Estimated by a model fitted to DFT

ML-estimated r2SCAN+rVV10 predicts that Ag(110) (Fm-3m)/SnTe(111) (Fm-3m) (remark: this method failed a lab check: work of separation) has an interface separation energy of 0.99 J m⁻².
ML-estimated r2SCAN+rVV10 predicts that NbIr(100) (P4/mmm)/Pd(111) (Fm-3m) has an interface separation energy of 4.79 J m⁻².
ML-estimated r2SCAN+rVV10 gives BaPd(010) (Cmcm)/TaAs(101) (I41md) an interface separation energy of 1.69 J m⁻².
ML-estimated r2SCAN+rVV10 predicts that BaB2Se6(001) (Cmce)/Rb2S(110) (Fm-3m) has an interface separation energy of 0.33 J m⁻².
ML-estimated r2SCAN+rVV10 predicts that Cr5B3(101) (I4/mcm)/ZrRh3(110) (Pm-3m) has an interface separation energy of 5.38 J m⁻².
ML-estimated r2SCAN+rVV10 gives YZn(111) (Pm-3m)/Be(0001) (P63/mmc) an interface separation energy of 2.58 J m⁻².
ML-estimated r2SCAN+rVV10 predicts that Mo(100) (Im-3m)/V5Si3(110) (I4/mcm) has an interface separation energy of 5.01 J m⁻².
ML-estimated r2SCAN+rVV10 predicts that BaF2(111) (Fm-3m)/CaZnF4(001) (I41/a) has an interface separation energy of 0.75 J m⁻².
ML-estimated r2SCAN+rVV10 predicts that HfZrO4(101) (P-1) [baddeleyite (-101)]/SrCaSn(100) (Pnma) has an interface separation energy of 1.27 J m⁻².
ML-estimated r2SCAN+rVV10 gives Ra(100) (Im-3m)/Al(111) (Fm-3m) an interface separation energy of 1.04 J m⁻².
ML-estimated r2SCAN+rVV10 predicts that ScSi(111) (Cmcm)/Pd7Se2(10-1) (P21/c) has an interface separation energy of 3.27 J m⁻².
ML-estimated r2SCAN+rVV10 gives Ru(0001) (P63/mmc)/La2BiO2(101) (I4/mmm) an interface separation energy of 2.21 J m⁻².
ML-estimated r2SCAN+rVV10 gives Pd(111) in contact with ReB2(11−20) (remark: this method has passed no lab check, and failed one on pairs that react) a work of interfacial separation per unit area of 4.6 J m⁻².
ML-estimated r2SCAN+rVV10 predicts that LaPb3(110) (Pm-3m)/FeCo(110) (Pm-3m) has an interface separation energy of 2.25 J m⁻².
ML-estimated r2SCAN+rVV10 predicts that Pnma NiSi(011) on P4/mbm RbAlF4(100) (remark: this method failed a lab check: work of separation) has an interface separation energy of 0.6 J m⁻².
ML-estimated r2SCAN+rVV10 gives YSb(100) (Fm-3m)/WSi2(001) (I4/mmm) an interface separation energy of 1.71 J m⁻².